Surrogate-model predictions

Compound, Method, Remark, Interfacial work of separation [J/m2]
ZrSiS(001)/Ge(111) interface, surrogate r2SCAN+rVV10, this method failed a lab check: work of separation, 0.78
P-421m BaTe3(101) on R-3m RbTmS2(10-14), surrogate r2SCAN+rVV10, -, 0.59
PbF4(001)/LaSeF(10-10) interface, surrogate r2SCAN+rVV10, -, 1.32
Pm-3m Ti3AlC(110) on Im-3m W(110), surrogate r2SCAN+rVV10, -, 4.57
NbSe3(10-1)/cubic HfO2(110) interface, surrogate r2SCAN+rVV10, this method failed a lab check: work of separation, 0.43
Pm-3m YPt3(110) on P63/mcm Hf5Ge3(10-11), surrogate r2SCAN+rVV10, -, 4.85
Fm-3m Ag(110) on Pm-3m MgAg(110), surrogate r2SCAN+rVV10, -, 2.05
P213 PtAl(111) on C2/c BeP2(11-1), surrogate r2SCAN+rVV10, this method failed a lab check: work of separation, 2.15
film of CoAl(110) on NbSi2(11−21), surrogate r2SCAN+rVV10, "this method has passed no lab check, and failed one on pairs that react", 3.63
hexagonal La(0001)/Zr2Se(110) interface, surrogate r2SCAN+rVV10, -, 2.2
Ni3Si(110)/TmAu(110) interface, surrogate r2SCAN+rVV10, -, 3.91
LuMg(100)/Ti3O(10-11) interface, surrogate r2SCAN+rVV10, -, 2.81